Surrogate-model predictions

[ML-r2SCAN+rVV10] Cmce CoGe2(201) on Pnnm FeP2(001) (remark: this method failed a lab check: work of separation): interface separation energy = 2.7 J/m2
[ML-r2SCAN+rVV10] P4/mbm Ta3B2(100) on Ccce AuSn4(001): interface separation energy = 3 J/m2